Machine-learning estimates for possibly hypothetical materials (not calculations):

WO2Cl2 (space group Pmc21), substitutional Sr on the O site (Sr(O))
functional: ML-HSE06
remark: further charges may be stable
E(+1/0) - E_VBM: 2.8 eV